ThRhSb (space group Cc)
functional: ML-r²SCAN+rVV10
m_e*: 0.7 mₑ

Rb3LaY2Se6 (space group C2/m)
functional: ML-r²SCAN+rVV10
m_e*: 0.6 mₑ

CuMn2AlO6 (space group P-1)
functional: ML-r²SCAN+U
m_e*: 3 mₑ

SrO2 (space group Pnma)
functional: ML-r²SCAN+rVV10
m_e*: 0.8 mₑ

Na2As2Br2O11 (space group R-3c)
functional: ML-r²SCAN
m_e*: 1.1 mₑ

SrSm4Ge2Ru2O14 (space group P-1)
functional: ML-r²SCAN
m_e*: 6 mₑ

lithium hydrogen tartrate (C4H5LiO6) (space group P21)
functional: ML-r²SCAN+rVV10
m_e*: 7 mₑ

SnCe3K3P6S19 (space group F-43m)
functional: ML-r²SCAN
m_e*: 12 mₑ

WSnSr2O6 (space group P21/c)
functional: ML-r²SCAN
m_e*: 2.3 mₑ

AuCd2AgF8 (space group P-1)
functional: ML-r²SCAN+rVV10
m_e*: 6 mₑ

KAlGeO5H2 (space group Cmcm)
functional: ML-r²SCAN
m_e*: 0.5 mₑ

Al2Ba4Te2S5 (space group P4/mbm)
functional: ML-r²SCAN
m_e*: 1.2 mₑ

SbTeO3F (space group P21/m)
functional: ML-r²SCAN
m_e*: 1.2 mₑ

WTaCsN4 (space group I-4)
functional: ML-r²SCAN+rVV10
m_e*: 0.7 mₑ

Zr2SiO6 (space group Pnma)
functional: ML-r²SCAN+rVV10, without spin-orbit coupling, over all directions
m_e*: 2.8 mₑ

InLi6N3 (space group P-1)
functional: ML-r²SCAN
m_e*: 0.3 mₑ